# ML estimates for possibly hypothetical materials

Compound & Space group & Theory & Remark & Result \\
\hline
a-SiO$_2$/a-HfO$_2$ heterostructure with a ternary oxide interlayer of 75 cation% Zr and 25 cation% Pr & - & ML-DFT (r2SCAN) & a learned potential made the glass; this method failed a lab check; the HfO2 is largely crystalline & gate threshold voltage shift -0.24 V \\
monoclinic Ba$_5$Ta$_2$O$_{15}$ & Cm & ML-r2SCAN, quasi-harmonic to first order & - & mean linear thermal expansion coefficient at room temperature from r2SCAN 14 ppm/°C \\
interface between NiAl(110) and MnP-structured PtSi(011) & - & ML-r2SCAN+rVV10 & this method failed a lab check & work of separation 2.5 J/m^2 \\
triclinic KSmHP$_3$O$_{10}$ & P-1 & ML-DFT (r2SCAN) & - & α$_V$/3 at room temperature 12 ppm/°C \\